# Properties predicted by machine learning for real and hypothetical materials

Cs2TlCuMn2Te4 (space group P42/nnm), (101) surface by ML-r²SCAN+rVV10 => IP 3.79 eV
Sc2CrO6 (space group P42/mnm), (110) surface by ML-r2SCAN meta-GGA => IP 6.92 eV
orthorhombic Sr2ZnTiS5 (100) surface (space group Cmc21) by ML-r2SCAN meta-GGA => IP 5.28 eV
Sb3O4Cl (space group C2/m), (100) surface by ML-r2SCAN meta-GGA => IP 6.62 eV
Al3Si4Sb3 (space group P1), (010) surface by ML-r²SCAN+rVV10 => IP 4.88 eV
PZn2GaTe4 (space group I-42m), (112) surface by ML-r2SCAN meta-GGA => IP 5.15 eV
triclinic Mg2Zr5O12 (112) surface (space group P-1) by ML-r²SCAN+rVV10 => IP 6.95 eV
hexagonal RbSnIO6 (11-22) surface (space group P6322) by ML-r2SCAN meta-GGA => IP 6.33 eV
Li2HgSiSe2S2 (space group C2), (100) surface by ML-r2SCAN meta-GGA => IP 5.61 eV
monoclinic NiTi7O16 (111) surface (space group P2/c) by ML-r²SCAN+rVV10 => IP 7.27 eV
Gd3InO6 (space group Ia-3), (111) surface by ML-r²SCAN+rVV10 => IP 5.61 eV
monoclinic Li2Ga4S7 (010) surface (space group C2) by ML-r²SCAN+rVV10 => IP 6.46 eV